Machine-learning estimates, not calculations

With surrogate HSE06, we obtain for Be on In's site next to N on O's site in c-In2O3 (remark: shallow levels aren't counted) a +3/+2 transition level relative to the CBM (downward) of 1.38 eV.
With ML-estimated HSE06, we obtain for a nearest-neighbor pair of a C_i interstitial and a fluorine atom occupying an oxygen site in alpha-SnO (remark: shallow levels aren't counted) a charge transition level (+3/+1) below the conduction band minimum of 0.43 eV.
With surrogate HSE06, we obtain for a complex of substitutional Sn on the Al sublattice and a missing Al atom in α-Al2O3 (remark: shallow levels aren't counted) an energy of the 0/-1 transition below the conduction band bottom of 6.72 eV.
With surrogate HSE06, we obtain for substitutional Fe on the Ga site as a nearest neighbour of Re occupying one Ga site in zinc-blende GaP (remark: shallow levels aren't counted) a depth of the 0/-1 level below the CBM of 0.93 eV.
Calculations on a nearest-neighbor pair of interstitial Si and a F_i interstitial in c-Si with ML-HSE06 (remark: shallow levels aren't counted) yield a charge transition level (+1/-1) below the conduction band minimum of 0.18 eV.
Calculations on a complex of a K_Ga substitution and an extra, interstitial lithium atom in wurtzite GaN with ML-estimated HSE06 (remark: shallow levels aren't counted) yield a transition level below conduction band (+1/0) of 2.49 eV.
Calculations on the Zn-on-Hf substitution immediately neighbouring B at a site normally held by Hf in HfZrO4 (Pc) (an ordered alloy) with ML-estimated HSE06 (remark: shallow levels aren't counted) yield a transition level below conduction band (+1/0) of 4.62 eV.
Calculations on barium at a gallium site next to interstitial gallium in β-Ga2O3 with ML-predicted HSE06 (remark: shallow levels aren't counted) yield an energy of the +2/0 transition below the conduction band bottom of 0.14 eV.
Calculations on Sn on Al's site next to a vacancy of Al in zinc-blende AlAs with ML-HSE06 (remark: shallow levels aren't counted) yield a -1/-2 level below the conduction band minimum of 1 eV.
Calculations on an Ag_Si substitution next to a Li atom at an interstitial site in quartz (SiO2) (P3221) with ML-predicted HSE06 (remark: shallow levels aren't counted) yield a +1/0 level below the conduction band minimum of 7.05 eV.
Calculations on Te at a site normally held by C and the Mg_C substitutional defect side by side in cubic diamond (C) with estimated HSE06 (remark: shallow levels aren't counted) yield a distance of the +2/+1 level below the conduction band of 3.96 eV.
Calculations on a single In vacancy with substitutional Y on the In site as its nearest neighbour in zinc-blende InP (F-43m) with ML-HSE06 (remark: shallow levels aren't counted) yield a transition level below conduction band (0/-1) of 0.74 eV.
Calculations on W in place of one Ga atom next to a Be interstitial in zinc-blende GaAs (F-43m) with ML-predicted HSE06 (remark: shallow levels aren't counted) yield a +2/+1 thermodynamic level below the CBM of 0.76 eV.
Calculations on Be on Hf's site next to La on Hf's site in HfO2 (Pca21) with ML-predicted HSE06 (remark: shallow levels aren't counted) yield an energy of the +1/0 transition below the conduction band bottom of 5.33 eV.
Calculations on C on O's site next to Sb on Ge's site in rutile GeO2 with ML-predicted HSE06 (remark: shallow levels aren't counted) yield a 0/-1 transition level relative to the CBM (downward) of 1.07 eV.
With ML-predicted HSE06, we obtain for a B_La substitution next to a V_La vacancy in hexagonal La2O3 (P-3m1) (remark: shallow levels aren't counted) a CBM-referenced depth of ε(0/-1) of 4.12 eV.